1. (010) SnLa₂O₅ surface in P2₁/c: an ML model of the study of adsorption in HSE06+D4 (starting from r2SCAN's structures) HSE06-D4 E_ad of H 0.03 eV
2. amorphous Ge₁₇Se₃₂S₅₁ (at.%): an ML model of a learned potential density 2.92 g/cm^3